Surrogate-model predictions

Crystal & Case & Functional & Remark & Result \\
\hline
monoclinic ZrO2 & Hf on Zr's site next to interstitial Be & estimated HSE06 & shallow levels aren't counted & +2/0 level, VBM-referenced 4.27 eV \\
4H-SiC & P at a site normally held by Si next to Co at an interstitial site & estimated HSE06 & shallow levels aren't counted & ε(+2/+1) − E_V 1.8 eV \\
β-Ga2O3 & Li at a Ga site next to Se substituting for O & ML-HSE06 & shallow levels aren't counted & (+2/0) level measured from the valence band maximum 2.07 eV \\
cubic GaAs & complex of a Li atom occupying a Ga site and Te at an As site & ML-HSE06 & shallow levels aren't counted & E(0/-1) − E_VBM 0.07 eV \\